Formula, Symmetry, Theory, Square root of the mean-square Fermi velocity [×10⁵ m/s]
Ta4MnAlSi2Ni4Ge2, P4mm, ML-DFT (r2SCAN), 2.4
In3Hf5, #65, ML-DFT (r2SCAN), 3.1
SmNiGa, Pnma, ML-DFT (r2SCAN), 3.3
AgNiLa2, #123, ML-DFT (r2SCAN), 4.8
In3ScZn4, #166, ML-DFT (r2SCAN), 8
Eu3LaFe2O9, P-3m1, ML-r²SCAN+U, 0.68
Pd6Bi2Ag5Fe4Ti5, #65, ML-DFT (r2SCAN), 3.1
Mn6AlSi6, #191, ML-DFT (r2SCAN), 3.3
BiZnAg6, #38, ML-DFT (r2SCAN), 9
AlGa2Sc, #123, ML-DFT (r2SCAN), 9
BiPt4Mn4, #139, ML-DFT (r2SCAN), 4.4
ScCoTe2, #166, ML-DFT (r2SCAN), 3.0
Ga3NiIr2, #65, ML-DFT (r2SCAN), 6.1
Pd8CaBa3, #160, ML-DFT (r2SCAN), 3.7
Mn2IrAl, Cmcm, ML-DFT (r2SCAN), 3.5
Co5ScP2, #71, ML-DFT (r2SCAN), 2.2